Surrogate-model predictions for known or invented materials (not calculations):

Formula	Symmetry	Functional	Electron mass (along c) [m_e]
CaBa₂Te₂F₂	P4̄m2	ML-r2SCAN+rVV10	0.98
C₈H₂₂I₄N₂Eu	P2₁/c	ML-r2SCAN+rVV10	2.58
Tl₄Sc₁₅Lu₅Se₃₂	P1̄	ML-r2SCAN+rVV10	1.72
calcium tellurite	Pbca	ML-r2SCAN	2.58
V₂Zn₂SrO₈	P2/m	ML-r2SCAN	6.3
TcIn₂S₅	I4/m	ML-r2SCAN	1.36
NbAlPtO₆	P4₂nm	ML-r2SCAN	0.85
PtRuAgRbF₁₀	C2/c	ML-r2SCAN	18.5
Sn₄RaBa₃O₈	Fmmm	ML-r2SCAN+rVV10	0.69
Ba2ErCu2GaO7	Ima2	ML-r2SCAN	0.82
WHfZnO₆	P3̄1c	ML-r2SCAN	2.13
InLiNa₂Sb₂	Aem2	ML-r2SCAN+rVV10	0.36
Co₃CuNa₃O₈	R3̄m	ML-r2SCAN+U	4.7
La₁₁K₂TeS₁₇	P2₁/c	ML-r2SCAN	3.9
NiB2SnO6	I4/mmm	ML-r2SCAN+U	0.85
MgBeTe₂	Pmmn	ML-r2SCAN+rVV10	0.62
CdLiCsTe₂	I4̄m2	ML-r2SCAN+rVV10	0.253
MgY₂BaS₅	I4/mcm	ML-r2SCAN	0.81
RhTlK₂Cl₆	R3̄	ML-r2SCAN+rVV10	1.07
hexagonal gadolinium hydroxide	-	ML-r2SCAN	0.61
GaCa₆Sb₅	Cc	ML-r2SCAN	0.74
Rb2BaCr2O8	R-3m	ML-r2SCAN	5.9
PuNaRbO₄	P2₁/c	ML-r2SCAN	4.3
ZnSr₂As₂	Ibam	ML-r2SCAN+rVV10	0.60